Properties predicted by machine learning

[ML-r2SCAN+U shifted to the HSE06 gap] CaCe(SeO3)2F in C2/c, monoclinic: refractive index at 589 nm = 1.8
[ML-r2SCAN+U] RaGa2O6 in Cmcm: estimated min. direct gap = 3.3 eV
[ML-HSE] In2SiTe in I-42d, tetragonal, (110) slab, from the bulk band edges: E_vac − E_CBM = 4.1 eV
[ML-r2SCAN+rVV10] Al3Sc(111) on CeO2(111) (fluorite structure) (remark: this method failed a lab check): equilibrium contact angle = 77 °